Estimated by a model fitted to DFT

I-42m V3S(110) on F-43m DyNiSb(100) was studied in ML-r2SCAN+rVV10 (remark: this method failed a lab check: work of separation), where its work of separation W_sep equals 2.5 J m-2. PrMg2(110) on PtGe2(101) was studied in ML-r2SCAN+rVV10, where its work of separation W_sep equals 2.8 J m-2. F-43m ZnTe(100) on Fm-3m Xe(100) was studied in ML-r2SCAN+rVV10, where its work of separation W_sep equals 0.2 J m-2. Within ML-r2SCAN+rVV10, BaNbO3(111) on Na2Te(111) (remark: this method failed a lab check: work of separation) is found to have a work of separation W_sep of 0.6 J m-2. Zr5Al3C(0001) on AcH2(111) was studied in ML-r2SCAN+rVV10, where its work of separation W_sep equals 1.8 J m-2. NbP(001) on Zr3Al3C5(0001) was studied in ML-r2SCAN+rVV10, where its work of separation W_sep equals 3 J m-2. Within ML-r2SCAN+rVV10, BaMoO3(110) on Pt3Si(10-1) is found to have a work of separation W_sep of 1.7 J m-2. I4/mmm Sr3Ti2O7(001) on P4/nmm CaHBr(001) was studied in ML-r2SCAN+rVV10, where its work of separation W_sep equals 0.4 J m-2. the interface between Sr(111) and Ti-terminated Ti5Si3(10−11) was studied in ML-r2SCAN+rVV10 (remark: this method has passed no lab check, and failed one on pairs that react), where its work of separation W_sep equals 1.7 J m-2. Within ML-r2SCAN+rVV10, Fm-3m Co2MnSi(111) on Pnma ZrGe(001) is found to have a work of separation W_sep of 4.1 J m-2. Within ML-r2SCAN+rVV10, P-3m1 BaMg2Bi2(0001) on F-43m NbFeSb(110) is found to have a work of separation W_sep of 1.5 J m-2. Within ML-r2SCAN+rVV10, PbS(111) on BaAgSb(0001) is found to have a work of separation W_sep of 0.8 J m-2. PtSn(10-10) on ScAl3(100) was studied in ML-r2SCAN+rVV10, where its work of separation W_sep equals 1.8 J m-2. Ti2AlC(0001) on Ta5N6(0001) was studied in ML-r2SCAN+rVV10, where its work of separation W_sep equals 2.7 J m-2. Within ML-r2SCAN+rVV10, Fd-3m LaMg2(111) on Fd-3m Ge(111) (remark: this method failed a lab check: work of separation) is found to have a work of separation W_sep of 2.4 J m-2. Within ML-r2SCAN+rVV10, HfIr3(111) on hexagonal NbN(10-10) is found to have a work of separation W_sep of 3.2 J m-2. Within ML-r2SCAN+rVV10, Cmcm ZrSi2(021) on R-3m Bi3Se4(0001) is found to have a work of separation W_sep of 1.2 J m-2. Pnma PdSi(101) on P63/mmc Na3As(0001) was studied in ML-r2SCAN+rVV10 (remark: this method failed a lab check: work of separation), where its work of separation W_sep equals 1 J m-2. Ga(111) on AgGaTe2(110) was studied in ML-r2SCAN+rVV10 (remark: this method failed a lab check: work of separation), where its work of separation W_sep equals 0.8 J m-2. ZrB2(10-11) on Zn(0001) was studied in ML-r2SCAN+rVV10, where its work of separation W_sep equals 2.4 J m-2. Within ML-r2SCAN+rVV10, SrPd5(11-21) on Cd(0001) is found to have a work of separation W_sep of 2.4 J m-2. Au(100) on Bi2Se3(0001) was studied in ML-r2SCAN+rVV10 (remark: this method failed a lab check: work of separation), where its work of separation W_sep equals 0.8 J m-2. Nb5Se4(110) on Ta(110) was studied in ML-r2SCAN+rVV10, where its work of separation W_sep equals 2.9 J m-2. Within ML-r2SCAN+rVV10, the interface between Co(0001) and Si-terminated RuSi(111) (remark: this method has passed no lab check, and failed one on pairs that react) is found to have a work of separation W_sep of 3.8 J m-2. Within ML-r2SCAN+rVV10, VP(10-10) on tetragonal BaTiO3(100) (remark: this method failed a lab check: work of separation) is found to have a work of separation W_sep of 1.2 J m-2. Mg(10-10) on LaRh2(110) was studied in ML-r2SCAN+rVV10, where its work of separation W_sep equals 2.5 J m-2. CoAl(110) on MoN-ended MoN(11−20) (δ-MoN structure) was studied in ML-r2SCAN+rVV10 (remark: this method has passed no lab check, and failed one on pairs that react), where its work of separation W_sep equals 3.3 J m-2. Within ML-r2SCAN+rVV10, MnO2(110) on CuGaSe2(101) is found to have a work of separation W_sep of 1.2 J m-2. Within ML-r2SCAN+rVV10, AlNbO4(001) on ScAl3N4(010) [wurtzite (11-20)] is found to have a work of separation W_sep of 1.3 J m-2. NbAs2(20-1) on Bi2TeO6(110) was studied in ML-r2SCAN+rVV10 (remark: this method failed a lab check: work of separation), where its work of separation W_sep equals 1.4 J m-2. Fm-3m La(111) on P4/mmm NbIr(110) was studied in ML-r2SCAN+rVV10, where its work of separation W_sep equals 3.2 J m-2. Within ML-r2SCAN+rVV10, MoP2(111) on YPd3(110) is found to have a work of separation W_sep of 2.9 J m-2.